Properties predicted by machine learning for materials that may not exist:

[ML-r²SCAN] amorphous (In2O3)0.515(ZnO)0.303(WO3)0.182 (remark: a learned potential made the glass): zero-frequency dielectric constant = 17.1